Estimated by a model fitted to DFT

Calculations on a defect pair of an Al substitutional on Ga and a Na substitutional on Ga in wurtzite GaN [No. 186] with surrogate HSE06 (remark: shallow levels aren't counted) yield a (0/+) thermodynamic transition level above the valence band edge of 0.12 eV.

Calculations on Re on Hf's site next to S on O's site in monoclinic HfO2 [P21/c] with ML-predicted HSE06 (remark: shallow levels aren't counted) yield a (2-/-) thermodynamic transition level above the valence band edge of 4.89 eV.